Values estimated by a neural network.

Compound  Symmetry  Functional  Result
BiAsH12C4Cl2  P-1, #2  ML-HSE06  high-frequency dielectric constant 3.2
Gd3 O12 Sc5  P1, #1  ML-r2SCAN and HSE06  high-frequency dielectric constant 4.0
Li2 N4 Pu1 W1  Pc, #7  ML-r2SCAN  r2SCAN high-frequency relative permittivity 7.6
Hf1 Mo1 O4  Pnna, #52  ML-r2SCAN  high-frequency dielectric constant 6.8
As1 Ba2 Mg1 P1  Cmc21, #36  ML-r2SCAN and r2SCAN+rVV10  high-frequency dielectric constant 7.7
Cd1 Cu2 O4  P42/mmc, #131  ML-r2SCAN+U and HSE06  high-frequency dielectric constant 5.7
I1 Na1 O6 Pd1  P312, #149  ML-r2SCAN+U and HSE06  high-frequency dielectric constant 4.2
Rb2Sn2Te3  R-3m  ML-HSE06+D3  high-frequency dielectric constant 11